Estimates for ideal, clean interfaces

{"formula": "Y(0001) on CoSi2(111) (fluorite structure)", "xc": "ML-predicted r2SCAN+rVV10", "remark": "this method has passed no lab check, and failed one on pairs that react", "ideal work of separation [J/m2]": 3.9}
{"formula": "film of cubic K2SnCl6(111) on cubic CaF2(111)", "xc": "ML-predicted r2SCAN+rVV10", "ideal work of separation [J/m2]": 0.3}
{"formula": "Fm-3m Ir(110) on Pm-3m HfRu(100)", "xc": "ML-predicted r2SCAN+rVV10", "ideal work of separation [J/m2]": 6.1}
{"formula": "film of fcc Co(100) on tetragonal ZrH2(101)", "xc": "ML-predicted r2SCAN+rVV10", "ideal work of separation [J/m2]": 3.1}
{"formula": "film of cubic Laves phase YNi2(100) on cubic TaC(100)", "xc": "ML-predicted r2SCAN+rVV10", "ideal work of separation [J/m2]": 2.9}
{"formula": "film of L12 VIr3(100) on cubic HfPdSn(100)", "xc": "ML-predicted r2SCAN+rVV10", "remark": "this method failed a lab check: work of separation", "ideal work of separation [J/m2]": 4.3}
{"formula": "Pnma CoB(210) on Pm-3m TbZn(100)", "xc": "ML-predicted r2SCAN+rVV10", "ideal work of separation [J/m2]": 3.5}
{"formula": "film of tetragonal Sr2TiO4(001) on cubic CdSe(100)", "xc": "ML-predicted r2SCAN+rVV10", "ideal work of separation [J/m2]": 0.6}
{"formula": "film of tetragonal TiAl(110) on α-MoB(001)", "xc": "ML-predicted r2SCAN+rVV10", "ideal work of separation [J/m2]": 4.1}
{"formula": "film of orthorhombic Sr3P4(010) on trigonal La2O3(01-11)", "xc": "ML-predicted r2SCAN+rVV10", "ideal work of separation [J/m2]": 0.8}
{"formula": "film of cubic V3Si(100) on rhombohedral TlBiTe2(10-14)", "xc": "ML-predicted r2SCAN+rVV10", "remark": "this method failed a lab check: work of separation", "ideal work of separation [J/m2]": 2.4}
{"formula": "film of hexagonal Zr(10-11) on orthorhombic BaAu2P4(011)", "xc": "ML-predicted r2SCAN+rVV10", "remark": "this method failed a lab check: work of separation", "ideal work of separation [J/m2]": 2.9}
{"formula": "P63/mmc Ho(0001) on Im-3m Nb(110)", "xc": "ML-predicted r2SCAN+rVV10", "ideal work of separation [J/m2]": 3.3}
{"formula": "film of tetragonal Cu2S(101) on rhombohedral Ba3Nb2O8(01-12)", "xc": "ML-predicted r2SCAN+rVV10", "ideal work of separation [J/m2]": 0.5}
{"formula": "film of tetragonal CuAu(110) on tetragonal Cu2CdSnS4(103)", "xc": "ML-predicted r2SCAN+rVV10", "remark": "this method failed a lab check: work of separation", "ideal work of separation [J/m2]": 1.2}
{"formula": "film of tetragonal CdZnTe2(100) [zincblende (110)] on rhombohedral CuAlO2(01-12)", "xc": "ML-predicted r2SCAN+rVV10", "ideal work of separation [J/m2]": 0.4}
{"formula": "Im-3m Mo(110) on Fm-3m TaN(100)", "xc": "ML-predicted r2SCAN+rVV10", "ideal work of separation [J/m2]": 4}
{"formula": "film of cubic MgAl2O4(110) on orthorhombic Sr2SnS4(100)", "xc": "ML-predicted r2SCAN+rVV10", "ideal work of separation [J/m2]": 0.7}
{"formula": "film of hexagonal Hf5Si3(10-10) on hexagonal ScB2(10-11)", "xc": "ML-predicted r2SCAN+rVV10", "ideal work of separation [J/m2]": 3.8}
{"formula": "film of hexagonal LaGa2(10-11) on trigonal La2O3(0001)", "xc": "ML-predicted r2SCAN+rVV10", "remark": "this method failed a lab check: work of separation", "ideal work of separation [J/m2]": 0.9}
{"formula": "R-3c Ga2O3(0001) on Fm-3m Li2O(111)", "xc": "ML-predicted r2SCAN+rVV10", "ideal work of separation [J/m2]": 1.6}
{"formula": "film of cubic HfW2(110) on monoclinic Cu2GeS3(010)", "xc": "ML-predicted r2SCAN+rVV10", "remark": "this method failed a lab check: work of separation", "ideal work of separation [J/m2]": 3.7}
{"formula": "film of cubic Ir(100) on orthorhombic Ba3P4(110)", "xc": "ML-predicted r2SCAN+rVV10", "remark": "this method failed a lab check: work of separation", "ideal work of separation [J/m2]": 2.9}
{"formula": "Li(110) on YF3(111) (β-YF3 structure)", "xc": "ML-predicted r2SCAN+rVV10", "remark": "this method failed a lab check: a work of adhesion's change between two substrates", "ideal work of separation [J/m2]": 1}